Task: estimate the ML-DFT (r2SCAN) result for SrAg2SnSi [I4mm].
Answer: absorption of a small sphere in water (400 to 700 nm) 16 μm²/μm³

Q: What does ML-DFT (r2SCAN) give for Sc2Rh3Ge5 [Ibam]?
A: The absorption of a small sphere in water (400 to 700 nm) is 13 μm²/μm³.

Task: estimate the ML-DFT (r2SCAN) result for La3IrPt2Sn3 [P-62m].
Answer: absorption of a small sphere in water (400 to 700 nm) 12 μm²/μm³

Task: estimate the ML-DFT (r2SCAN) result for orthorhombic HoCoC2 [Amm2].
Answer: absorption of a small sphere in water (400 to 700 nm) 14 μm²/μm³

Task: estimate the ML-r2SCAN+rVV10 result for rhombohedral CaTiSb2 [R-3m].
Answer: absorption of a small sphere in water (400 to 700 nm) 13 μm²/μm³

Task: estimate the ML-DFT (r2SCAN) result for Hf4Na2SP [Pm].
Answer: absorption of a small sphere in water (400 to 700 nm) 17 μm²/μm³

Q: What does ML-DFT (r2SCAN) give for orthorhombic YAu3In [Pmmn]?
A: The absorption of a small sphere in water (400 to 700 nm) is 23 μm²/μm³.

Task: estimate the ML-DFT (r2SCAN) result for Sc3NbIn12 [P4/mmm].
Answer: absorption of a small sphere in water (400 to 700 nm) 13 μm²/μm³

Q: What does ML-DFT (r2SCAN) give for hexagonal HfZrCSb [P-6m2]?
A: The absorption of a small sphere in water (400 to 700 nm) is 18 μm²/μm³.

Task: estimate the ML-DFT (r2SCAN) result for CaHgIn2 [I4/mmm].
Answer: absorption of a small sphere in water (400 to 700 nm) 12 μm²/μm³

Task: estimate the ML-DFT (r2SCAN) result for L21 MgNi2Sb.
Answer: absorption of a small sphere in water (400 to 700 nm) 14 μm²/μm³

Q: What does ML-DFT (r2SCAN) give for orthorhombic Ba2RuPtMg4 [Amm2]?
A: The absorption of a small sphere in water (400 to 700 nm) is 24 μm²/μm³.

Q: What does ML-r2SCAN+rVV10 give for cubic Y6AsP2Se3 [Pm-3]?
A: The absorption of a small sphere in water (400 to 700 nm) is 8.9 μm²/μm³.

Q: What does ML-r2SCAN+rVV10 give for NiPd3Te8 [C2/m]?
A: The absorption of a small sphere in water (400 to 700 nm) is 16 μm²/μm³.

Task: estimate the ML-DFT (r2SCAN) result for tetragonal PtAuGe4 [P4/mmm].
Answer: absorption of a small sphere in water (400 to 700 nm) 13 μm²/μm³

Q: What does ML-DFT (r2SCAN) give for orthorhombic ZnSi8Sn4Pt7 [Fddd]?
A: The absorption of a small sphere in water (400 to 700 nm) is 15 μm²/μm³.

Task: estimate the ML-DFT (r2SCAN) result for orthorhombic Ba2In3Sb [Pmm2].
Answer: absorption of a small sphere in water (400 to 700 nm) 14 μm²/μm³

Task: estimate the ML-DFT (r2SCAN) result for trigonal TiNb3Ga2C2 [P3m1].
Answer: absorption of a small sphere in water (400 to 700 nm) 11 μm²/μm³

Q: What does ML-DFT (r2SCAN) give for TiMo5Ga2 [P-4m2]?
A: The absorption of a small sphere in water (400 to 700 nm) is 9 μm²/μm³.

Task: estimate the ML-DFT (r2SCAN) result for monoclinic NiRh3B2 [C2/m].
Answer: absorption of a small sphere in water (400 to 700 nm) 18 μm²/μm³

Task: estimate the ML-DFT (r2SCAN) result for rhombohedral Sc4AlNiPd8 [R3m].
Answer: absorption of a small sphere in water (400 to 700 nm) 17 μm²/μm³

Task: estimate the ML-DFT (r2SCAN) result for La4Sb3Pd2Au3 [P-4].
Answer: absorption of a small sphere in water (400 to 700 nm) 14 μm²/μm³

Q: What does ML-DFT (r2SCAN) give for rhombohedral SrNi2RhGa4 [R-3m]?
A: The absorption of a small sphere in water (400 to 700 nm) is 23 μm²/μm³.

Q: What does ML-DFT (r2SCAN) give for cubic HoNi4In [F-43m]?
A: The absorption of a small sphere in water (400 to 700 nm) is 19 μm²/μm³.

Task: estimate the ML-DFT (r2SCAN) result for monoclinic La6SeS5 [C2/m].
Answer: absorption of a small sphere in water (400 to 700 nm) 43 μm²/μm³

Q: What does ML-DFT (r2SCAN) give for orthorhombic LiYGa2 [Cmcm]?
A: The absorption of a small sphere in water (400 to 700 nm) is 15 μm²/μm³.

Task: estimate the ML-DFT (r2SCAN) result for tetragonal Ga8Cu9Bi3SbPt27 [P4/mmm].
Answer: absorption of a small sphere in water (400 to 700 nm) 15 μm²/μm³

Q: What does ML-DFT (r2SCAN) give for trigonal YHfZrTiN4 [P3m1]?
A: The absorption of a small sphere in water (400 to 700 nm) is 40 μm²/μm³.

Task: estimate the ML-DFT (r2SCAN) result for YSc2AuC [P4/mmm].
Answer: absorption of a small sphere in water (400 to 700 nm) 16 μm²/μm³

Task: estimate the ML-DFT (r2SCAN) result for Y4Au3Si [P4/mmm].
Answer: absorption of a small sphere in water (400 to 700 nm) 22 μm²/μm³

Q: What does ML-r2SCAN+rVV10 give for monoclinic NiIrSi2 [C2/c]?
A: The absorption of a small sphere in water (400 to 700 nm) is 12 μm²/μm³.

Q: What does ML-DFT (r2SCAN) give for tetragonal CaSc2Pd [P4/mmm]?
A: The absorption of a small sphere in water (400 to 700 nm) is 34 μm²/μm³.